Crystal, Space group, System, Functional, Remark, Result
YPdF7, "P2_1/c, No. 14", -, ML-r²SCAN + spin-orbit coupling, -, conduction band spin-splitting energy 0.0 meV
AuGa3As2Te2, P-4m2, -, ML-r²SCAN+rVV10 and r²SCAN, -, binding energy of the hole polaron 4.3 meV
GeNi2Se3, "P-3m1, No. 164", -, ML-r2SCAN, -, D(E_F) 0.425 per eV per atom
Cs3RbSc4I16, "P-1, No. 2", -, ML-r²SCAN + spin-orbit coupling, -, conduction band spin-splitting energy 0.0 meV
Ca4Sn3O10, "Pbca, No. 61", -, ML-r2SCAN, -, polaronic binding energy of a conduction electron 127 meV
MnF4, P21/c, -, ML-r²SCAN+U+rVV10, -, DOS effective mass m*_DOS (holes) 18.3 m₀
lithium tantalate(11-20) surface, "R-3, No. 148", from the bulk band edges, ML-r2SCAN, -, E_vac − E_CBM 3.12 eV
Ca3AgSn8, "Amm2, No. 38", -, ML-r2SCAN, -, reflectivity (550 nm) 68.6 %
LiNb13O33, C2/m, -, ML-r2SCAN, -, atomic volume 14.0 Å³ per atom
Nb3Ga5Fe8Ni12, "P-62m, No. 189", -, ML-r2SCAN, -, RMS Fermi velocity 2.08 ×10⁵ m/s
BaCuSb2P4Pt4, "Pmmn, No. 59", -, ML-r²SCAN+rVV10, -, reflectivity (450 nm) 44.6 %
NaMnBO3, "P-6, No. 174", -, ML-HSE06, -, estimated E_g^dir 3.61 eV
BeAgGa4, "Immm, No. 71", -, ML-r2SCAN, -, imaginary part of the interband dielectric function at 1.25 eV 54.5
CsHgZn3P3, "P2_12_12_1, No. 19", -, ML-r²SCAN shifted to the HSE06 gap, -, birefringence at 589 nm 0.27
glassy Zn-doped Ga2O3 (11 cation % Zn), -, -, ML-r²SCAN+rVV10, a learned potential made the glass, mean cation coordination number 4.55
WSb2F, P-1, -, ML-r²SCAN+rVV10, -, vibrational contribution to the free energy at 100 K 24.5 meV per atom